crystal, functional, remark, result
Fm-3m LiCl(100) on Fd-3m La2Zr2O7(110), ML-r2SCAN+rVV10 with HSE06 band edges, -, valence-band offset (LiCl minus La₂Zr₂O₇) -0.53 eV
ferroelectric orthorhombic HfO₂(100)/BaTiF₆(011̄2) heterojunction, ML-r2SCAN+rVV10 with HSE06 band edges, -, valence-band offset (HfO₂ minus BaTiF₆) 2.43 eV
P-4m2 InGaP2(112) [zincblende (110)] on Fm-3m Ba2MgWO6(110), ML-r2SCAN+rVV10 with HSE06 band edges, -, valence-band offset (InGaP₂ minus Ba₂MgWO₆) 3.02 eV
Sc₂Se₃(001)/SrIn₂P₂(0001) heterojunction, ML-r2SCAN+rVV10 with HSE06 band edges, -, valence-band offset (Sc₂Se₃ minus SrIn₂P₂) -0.66 eV
Fm-3m K2Se(110) on R-3m KNdTe2(10-14), ML-r2SCAN+rVV10 with HSE06 band edges, 4f levels left out, valence-band offset (K₂Se minus KNdTe₂) -0.98 eV
AlWO₄(201̄)/SiO₂(100) (I4̄2d) heterojunction, ML-r2SCAN+rVV10 with HSE06 band edges, -, valence-band offset (AlWO₄ minus SiO₂) 2.40 eV
InTaO₄(110)/zinc-blende BN(110) heterojunction, ML-r2SCAN+rVV10 with HSE06 band edges, -, valence-band offset (InTaO₄ minus BN) -1.75 eV
Fm-3m Na2O(111) on I-4 ZnAl2Se4(100), ML-r2SCAN+rVV10 with HSE06 band edges, -, valence-band offset (Na₂O minus ZnAl₂Se₄) 1.97 eV
Y₂Ge₂O₇(001)/ScN(100) heterojunction, ML-r2SCAN+rVV10 with HSE06 band edges, -, valence-band offset (Y₂Ge₂O₇ minus ScN) -3.71 eV
TlBr(110)/RbDyO₂(0001) heterojunction, ML-r2SCAN+rVV10 with HSE06 band edges, 4f levels left out, valence-band offset (TlBr minus RbDyO₂) -1.58 eV
HfSiO₄(110)/AlInP₂(100) [zincblende (110)] heterojunction, ML-r2SCAN+rVV10 with HSE06 band edges, -, valence-band offset (HfSiO₄ minus AlInP₂) -3.86 eV
Pnnm FeSe2(101) on Pnma SnS(100), ML-r2SCAN+rVV10 with HSE06 band edges, -, valence-band offset (FeSe₂ minus SnS) -0.40 eV
CaMg₂As₂(0001)/MgAl₂Se₄(0001) heterojunction, ML-r2SCAN+rVV10 with HSE06 band edges, -, valence-band offset (CaMg₂As₂ minus MgAl₂Se₄) 1.71 eV
"CdZnTe₂(100) [zincblende (110)]/Si(110) heterojunction, coincidence cell 3", ML-r2SCAN+rVV10 with HSE06 band edges, -, valence-band offset (CdZnTe₂ minus Si) -0.49 eV
Ba₃Nb₂O₈(0001)/CuGaSe₂(101) heterojunction, ML-r2SCAN+rVV10 with HSE06 band edges, -, valence-band offset (Ba₃Nb₂O₈ minus CuGaSe₂) -1.41 eV
RuSe₂(100)/Na₂PtO₂(001) heterojunction, ML-r2SCAN+rVV10 with HSE06 band edges, -, valence-band offset (RuSe₂ minus Na₂PtO₂) -0.54 eV
Pca21 CoAsS(100) on P-4m2 Ga2AsP(112) [zincblende (110)], ML-r2SCAN+rVV10 with HSE06 band edges, -, valence-band offset (CoAsS minus Ga₂AsP) -0.59 eV
AlP(110)/zinc-blende BN(100) heterojunction, ML-r2SCAN+rVV10 with HSE06 band edges, -, valence-band offset (AlP minus BN) 0.98 eV
Cu₂ZnGeSe₄(101)/PbSe(110) heterojunction, ML-r2SCAN+rVV10 with HSE06 band edges, -, valence-band offset (Cu₂ZnGeSe₄ minus PbSe) -0.19 eV
Rb₂HgO₂(001)/Si(100) heterojunction, ML-r2SCAN+rVV10 with HSE06 band edges, -, valence-band offset (Rb₂HgO₂ minus Si) -0.26 eV
NaYS₂(101̄4)/AgBr(100) heterojunction, ML-r2SCAN+rVV10 with HSE06 band edges, -, valence-band offset (NaYS₂ minus AgBr) -0.61 eV
P63mc CdS(10-10) on Pnma CsPbBr3(010), ML-r2SCAN+rVV10 with HSE06 band edges, -, valence-band offset (CdS minus CsPbBr₃) -0.75 eV
CdTe(111)B/Bi₂Te₃(0001) heterojunction, ML-r2SCAN+rVV10 with HSE06 band edges, -, valence-band offset (CdTe minus Bi₂Te₃) 0.61 eV
Zr₃GeO₈(001)/Si₂CN₄(100) heterojunction, ML-r2SCAN+rVV10 with HSE06 band edges, -, valence-band offset (Zr₃GeO₈ minus Si₂CN₄) -1.49 eV